Learned estimates of DFT results for real and hypothetical materials (not simulated directly)

compound; space group; system; method; remark; mid-gap defect formation energy in the most favourable chemical-potential limit [eV]
CuSCN; R3m; As interstitial (As(i)); an ML model of the study of a defect (r²SCAN, against HSE06's band edges); further charges may be stable; 2.89